Machine-learning estimates, not calculations

Formula; Method; Remark; Work of separation [J/m2]
LaCuOS(102) covered by Pt3Si(10-1); surrogate r²SCAN+rVV10; this method failed a lab check: work of separation; 1.56
NiTe2(0001) covered by hexagonal Co(10-10); surrogate r²SCAN+rVV10; -; 1.95
Ta2AlC(0001) covered by TaO2(100); surrogate r²SCAN+rVV10; -; 3.13
Ag2SeO4(011) covered by Bi2Al4O9(100); surrogate r²SCAN+rVV10; -; 0.81
Nb6C5(11-1) covered by Lu(10-11); surrogate r²SCAN+rVV10; -; 4.13
R-3c Ni3C(11-23) on Pnma Cr3C2(001); surrogate r²SCAN+rVV10; -; 4.56
SiS2(100) covered by Mg2PN3(100); surrogate r²SCAN+rVV10; -; 0.33
Bi2TeO5(100) covered by LaCu2(10-11); surrogate r²SCAN+rVV10; this method failed a lab check: work of separation; 1.23
Pm-3m FeNi3(100) on R-3c LaCuO3(01-12); surrogate r²SCAN+rVV10; -; 4.38
P63/mmc Tc(0001) on Fm-3m Co2FeAl(100); surrogate r²SCAN+rVV10; -; 4.62
R-3c Zr3O(10-11) on Fd-3m Si(110); surrogate r²SCAN+rVV10; this method failed a lab check: work of separation; 3.56
CuPd(110) bonded to Sr2TiO4(001); surrogate r²SCAN+rVV10; this method failed a lab check: a work of adhesion's change between two substrates; 1.07
ThNi2(0001) covered by NbPd3(112); surrogate r²SCAN+rVV10; -; 3.93
Fm-3m ErSb(100) on Cmcm BaPd(010); surrogate r²SCAN+rVV10; -; 0.95
LiO(0001) covered by LaMg3(111); surrogate r²SCAN+rVV10; this method failed a lab check: work of separation; 6.26
NaN3(01-12) covered by LaMg(100); surrogate r²SCAN+rVV10; this method failed a lab check: work of separation; 0.61
GaP(100) covered by HfGe2(010); surrogate r²SCAN+rVV10; this method failed a lab check: work of separation; 2.33
Ti3AlC(111) covered by NiSi2(111); surrogate r²SCAN+rVV10; -; 3.43
CdAs2(100) covered by WSi2(110); surrogate r²SCAN+rVV10; this method failed a lab check: work of separation; 1.68
TbZn(100) covered by MnIr(112); surrogate r²SCAN+rVV10; -; 4.15
Au(111) bonded to TaN-ended Ta2N(11−21); surrogate r²SCAN+rVV10; this method has passed no lab check, and failed one on pairs that react; 3.12
P6/mmm LaGa2(10-12) on Fm-3m Al(100); surrogate r²SCAN+rVV10; -; 1.77
Pt(001) bonded to Na2O(111); surrogate r²SCAN+rVV10; this method failed a lab check: a work of adhesion's change between two substrates; 0.84
PdCu3(100) covered by Tc(0001); surrogate r²SCAN+rVV10; -; 4.03